{"formula": "Na2SnS3", "sg": "Cmc21", "xc": "ML-r2SCAN+rVV10", "remark": "without LO-TO splitting", "top zone-centre optical mode [1/cm]": 376}
{"formula": "(111) CdMn2Te4 surface", "sg": "Fd-3m", "xc": "ML-r2SCAN+rVV10", "E_surf [J m⁻²]": 0.53}
{"formula": "(010) La3GaSi2Ir2O4 surface", "sg": "Imm2", "xc": "ML-r²SCAN", "work function [eV]": 2.87}
{"formula": "Re(0001) on KCl(110) (rock salt structure)", "xc": "ML-r2SCAN+rVV10 with HSE06 band edges", "barrier height ΦBn [eV]": 2.49}